monoclinic C6H8CdClO3P in C2/c, no. 15 | ML-r2SCAN and r2SCAN+rVV10 | clamped-ion dielectric permittivity ε(∞) 2.90
LaMg2In in Fm-3m | ML-r2SCAN | ΔEf -0.29 eV/atom
monoclinic ZrSnGe2O7 in C2, no. 5 | ML-r2SCAN | valence-band hole effective mass 2.69 m_0
α-Zr2N2S, Fe incorporated on the N sublattice | ML-HSE06 (remark: further charges may be stable) | (+/0) charge transition level above the VBM 1.03 eV